Estimates, from a fitted model

Each compound, then its ML-estimated enthalpy of formation from the elements [eV per atom]
Al1 Mg1 -0.03
Al1 N2 Na3 -0.61
Cl2 H4 Ni1 O2 -1.1
F4 Fe1 Li1 (space group P6̄, no. 174) -2.8
Co1 Mo3 O15 P3 -2.2
Ba1 Mo2 S5 -1.2
MoPRu2 -0.42
Se6Cl4O2 -0.36